Estimated by a model fitted to DFT

1. Fe (110)/TaN (11$\bar{2}$0) (ε-TaN type) interface: ML-estimated r2SCAN+rVV10 (remark: this method has passed no lab check, and failed one on pairs that react) work of separation W$_{sep}$ 3.18 J/m²
2. Ga (010)/HfO$_{2}$ (101) (tetragonal zirconia type) interface: ML-estimated r2SCAN+rVV10 (remark: this method failed a lab check: a work of adhesion's change between two substrates) work of separation W$_{sep}$ 0.75 J/m²
3. orthorhombic Ta$_{5}$B$_{6}$ (010) on a tetragonal TiAl$_{3}$ (112) substrate: ML-estimated r2SCAN+rVV10 work of separation W$_{sep}$ 5.12 J/m²
4. Pm-3m NbRh3(100) on P63/mmc Hf2S(0001): ML-estimated r2SCAN+rVV10 work of separation W$_{sep}$ 5.39 J/m²
5. orthorhombic NiSi (001) on a cubic LuPd (100) substrate: ML-estimated r2SCAN+rVV10 work of separation W$_{sep}$ 3.52 J/m²
6. bcc W (110) on a cubic MgSe$_{2}$ (110) substrate: ML-estimated r2SCAN+rVV10 (remark: this method failed a lab check: work of separation) work of separation W$_{sep}$ 2.75 J/m²
7. Pm-3m LaAlO3(110) on I41/amd TiO2(112): ML-estimated r2SCAN+rVV10 work of separation W$_{sep}$ 2.02 J/m²
8. Tl (0001)/TaN-terminated TaN (0001) (ε-TaN type) interface: ML-estimated r2SCAN+rVV10 (remark: this method has passed no lab check, and failed one on pairs that react) work of separation W$_{sep}$ 1.16 J/m²
9. CsCl-type NdZn (111) on a cubic BaF$_{2}$ (111) substrate: ML-estimated r2SCAN+rVV10 (remark: this method failed a lab check: work of separation) work of separation W$_{sep}$ 0.74 J/m²
10. TiAl (101)/Ta-terminated TaN (0001) (tungsten carbide type) interface: ML-estimated r2SCAN+rVV10 (remark: this method has passed no lab check, and failed one on pairs that react) work of separation W$_{sep}$ 4.72 J/m²
11. orthorhombic BaPd (010) on a tetragonal InGaSb$_{2}$ (001) [zincblende (100)] substrate: ML-estimated r2SCAN+rVV10 (remark: this method failed a lab check: work of separation) work of separation W$_{sep}$ 1.58 J/m²
12. P63/mmc RhTe(10-10) on Cmc21 ZrGeTe4(010): ML-estimated r2SCAN+rVV10 (remark: this method failed a lab check: work of separation) work of separation W$_{sep}$ 0.48 J/m²
13. orthorhombic BaAg$_{2}$ (112) on a hexagonal C (0001) substrate: ML-estimated r2SCAN+rVV10 work of separation W$_{sep}$ 0.56 J/m²
14. cubic ZnAl$_{2}$O$_{4}$ (110) on a cubic BAs (110) substrate: ML-estimated r2SCAN+rVV10 work of separation W$_{sep}$ 1.71 J/m²
15. cubic ScPtSb (110) on an orthorhombic Na$_{2}$PtO$_{2}$ (010) substrate: ML-estimated r2SCAN+rVV10 work of separation W$_{sep}$ 1.3 J/m²
16. tetragonal CuInSe$_{2}$ (101) on a hexagonal Al$_{5}$C$_{3}$N (0001) substrate: ML-estimated r2SCAN+rVV10 work of separation W$_{sep}$ 0.62 J/m²